Estimated by a model fitted to DFT

estimated HSE06 predicts that the (Sc_La–C_O) defect complex in rhombohedral lanthanum aluminum oxide in R3̄c has a binding energy Eb for C_O⁻¹ + Sc_La⁰ ⇌ (C_O-Sc_La)⁻¹ (> 0 is attractive) of 0.27 eV.

surrogate HSE06 predicts that interstitial F next to interstitial Fe in monoclinic HfO2 in P21/c has a binding energy Eb for Fermi energy at the conduction band edge (> 0 is attractive) of 0.09 eV.

ML-estimated HSE06 gives a vacancy of Si next to interstitial Cu in diamond cubic Si in Fd-3m a binding energy Eb for V_Si⁻¹ + Cuᵢ⁺¹ ⇌ (V_Si-Cuᵢ)⁰ (> 0 is attractive) of 1.69 eV.

surrogate HSE06 gives interstitial F (Fᵢ) diffusion in GaN (gallium(III) nitride) (singly positive) a migration barrier of 2.25 eV.

ML-HSE06 predicts that the (Fᵢ–Zr_Be) defect complex in wurtzite beryllia (remark: shallow levels aren't counted) has a (+2/+1) double donor level below the conduction band of 9.05 eV.

estimated HSE06 gives In on Ge's site next to P on Si's site in zinc-blende SiGe in F-43m (an ordered alloy) a binding energy Eb for Fermi energy at the valence band edge (> 0 is attractive) of 0.72 eV.

ML-HSE06 predicts that the (N_O–Lu_Al) defect complex in alpha-aluminium oxide has a binding energy Eb for Lu_Al⁺¹ + N_O⁺³ ⇌ (Lu_Al-N_O)⁺⁴ (> 0 is attractive) of 0.7 eV.

ML-predicted HSE06 gives interstitial P (Pᵢ) diffusion in Cu₂O (dicopper oxide) in Pn3̄m (cuprite, singly positive) a migration barrier of 0.88 eV.

surrogate HSE06 gives the (Sc_Ti–B_Ti) defect complex in antiferrodistortive strontium titanium oxide (remark: shallow levels aren't counted) a (0/-1) acceptor level above the valence band of 0.67 eV.

ML-HSE06 predicts that the (Se_O–Ga_Zr) defect complex in monoclinic zirconium oxide has a binding energy Eb for Ga_Zr⁻¹ + Se_O⁰ ⇌ (Ga_Zr-Se_O)⁻¹ (> 0 is attractive) of 1.15 eV.

ML-estimated HSE06 gives Li on W's site next to Mo on W's site in 2H-WS2 in P63/mmc a binding energy Eb for Li_W⁻² + Mo_W⁰ ⇌ (Li_W-Mo_W)⁻² (> 0 is attractive) of 0.04 eV.

ML-predicted HSE06 predicts that the (Hᵢ–Al_Si) defect complex in α-quartz silicon dioxide (remark: shallow levels aren't counted) has a (0/-2) transition level above the valence band of 6.41 eV.

ML-estimated r2SCAN predicts that Cu migration by the interstitial mechanism in BN in F-43m (zinc-blende, charge +2) has a migration barrier of 0.82 eV.

surrogate HSE06 gives the (Beᵢ–Ti_Si) defect complex in sinoite (disilicon dinitride oxide) (remark: shallow levels aren't counted) a (+1/0) donor level above the valence band of 3.63 eV.

ML-predicted HSE06 gives Ge on Hf's site next to Sc on Zr's site in HfZrO4 in Pc (an ordered alloy) a binding energy Eb for neutral pair from neutral constituents (> 0 is attractive) of 0.31 eV.

ML-estimated HSE06 gives Se on As's site next to interstitial C in zinc-blende GaAs in F-43m (remark: shallow levels aren't counted) a (+1/0) donor level above the valence band of 0.69 eV.

estimated HSE06 predicts that the (Be_Al–As_N) defect complex in AlN (aluminum nitride) has a binding energy Eb for As_N⁺³ + Be_Al⁰ + h⁺ ⇌ (As_N-Be_Al)⁺⁴ (> 0 is attractive) of 3.08 eV.

estimated r2SCAN predicts that interstitial P (Pᵢ) diffusion in SiC (silicon carbide) in P6₃mc (4H, singly positive) has a migration barrier of 1.54 eV.

ML-predicted r2SCAN predicts that interstitial He (Heᵢ) diffusion in Ga₂O₃ (gallia) in C2/m (β-phase, net charge 0) has a migration barrier of 0.52 eV.

ML-HSE06 gives the (Niᵢ–Ca_Sn) defect complex in rutile stannic oxide (remark: shallow levels aren't counted) a (+1/0) donor level above the valence band of 1.09 eV.

ML-estimated HSE06 gives the (V_Si–V_Hf) defect complex in hafnon (hafnium orthosilicate) (remark: shallow levels aren't counted) a (-4/-5) transition level above the valence band of 3.71 eV.

ML-estimated HSE06 gives the (O_N–La_Si) defect complex in β-silicon nitride in P6₃/m a binding energy Eb for neutral pair from neutral constituents (> 0 is attractive) of 5.03 eV.

ML-estimated HSE06 predicts that Si on Ga's site next to interstitial Mn in InGaZnO4 in P2/m (an ordered alloy) (remark: shallow levels aren't counted) has a (+4/+3) transition level above the valence band of 0.64 eV.

ML-predicted HSE06 gives S on P's site next to interstitial vanadium (V, which isn't a vacancy) in zinc-blende GaP in F-43m (remark: shallow levels aren't counted) a (+3/+2) triple donor level above the valence band of 0.1 eV.

estimated HSE06 gives the (V_S–Fe_Mo) defect complex in 2H-molybdenum(IV) sulfide (remark: shallow levels aren't counted) a (0/-1) acceptor level above the valence band of 0.72 eV.

estimated r2SCAN gives V_O-mediated F_O diffusion in TiO₂ (titania) in I4₁/amd (anatase, triply positive) a migration barrier of 1.16 eV.

surrogate HSE06 gives a pair made of interstitial vanadium and interstitial Ni in Ge (germanium) a binding energy Eb for Niᵢ⁰ + vanadiumᵢ⁰ ⇌ (Niᵢ-vanadiumᵢ)⁰ (> 0 is attractive) of 0.4 eV.

ML-predicted HSE06 predicts that interstitial Sn (Snᵢ) diffusion in In₂O₃ (indium sesquioxide) in Ia3̄ (bixbyite, net charge 0) has a migration barrier of 1.21 eV.

ML-HSE06 predicts that the (Liᵢ–Fᵢ) defect complex in ZnO (zinc(II) oxide) (remark: shallow levels aren't counted) has a (+1/0) donor level above the valence band of 0.15 eV.

surrogate HSE06 gives the (Liᵢ–Clᵢ) defect complex in tetragonal germanium oxide a binding energy Eb for Fermi energy at mid-gap (> 0 is attractive) of 0.04 eV.

surrogate HSE06 gives P migration by the interstitial mechanism in Y2O3 in Ia-3 (bixbyite, charge -1) a migration barrier of 1.43 eV.

estimated HSE06 predicts that I on Te's site next to Si on Te's site in zinc-blende CdTe in F-43m (remark: shallow levels aren't counted) has a (+1/-1) transition level above the valence band of 0.51 eV.